Estimates, from a fitted model

# ML-estimated band gap [electron-volts]; ML-estimated elastic modulus E [GPa]; ML-estimated Debye θ [K]; ML-estimated enthalpy of formation ΔH_f [eV/atom]
K2Te0.94S0.06OF4: 5.34, 27.9, 220, -2.41
Tl4In3Ga2AgS10: 2.28, 37.8, 180, -0.65
Sr2Cu0.4Ni0.6Ag1.86Se2O2: 1.29, 84, 220, -1.52
NaCd2InTe4: 1.53, 25.4, 140, -0.57
AgLa3GeSe7 (P63): 1.99, 72, 230, -1.58
BaY4O7: 5.36, 172, 460, -3.78
NdBiAl2O6: 3.79, 237, 490, -2.96
InSb2S4I0.43Cl0.57: 1.77, 37.5, 200, -0.49
Tl2Te0.9Pb0.1S3: 1.48, 25.4, 140, -0.23
MgTl4Te3: 0.69, 29.5, 120, -0.44
CsPbBr2.77Cl0.23: 2.38, 19.2, 120, -1.43
Be0.4Zn0.6O: 4.63, 183, 580, -2.31
Ga1.8In0.2ZnS4: 3.41, 74, 320, -0.96
Zr3Sc2NiO3F14: 4.97, 119, 440, -3.78
Gd4GaSbO9: 4.24, 133, 370, -3.14
Cs2Rb4Zr3Br18: 3.41, 17.0, 130, -1.91
SrLiF3: 11.03, 111, 470, -3.83
NaMg4As3: 1.54, 59, 320, -0.73
Mg3(B25N4)2: 2.76, 419, 1200, -0.42
LiP2I3O13: 4.21, 57, 300, -1.27
Na5H6B11O22: 6.19, 59, 470, -2.29
AsErS4: 2.37, 49.9, 250, -0.99
Rb2SeI6: 1.27, 15.0, 110, -0.72
Sr3Ga0.49In0.51P3: 1.40, 70, 290, -1.11
Cs2PtI5.52Cl0.48: 1.26, 16.5, 110, -0.97
Ba3ZnPb6Se10: 1.46, 48.1, 170, -1.06
LiSi2B0.8N0.2O6: 6.64, 129, 670, -2.86
Al0.56Ga0.44As: 2.10, 107, 360, -0.52
Rb2VAgSe3.2S0.8 (Fddd): 1.48, 20.7, 150, -0.93
Ag3I0.2Br0.8S: 1.07, 28.6, 140, -0.23
Na7Ga3Pd2S10: 2.04, 36.5, 250, -1.06
MoO0.7S1.3: 1.79, 112, 330, -1.24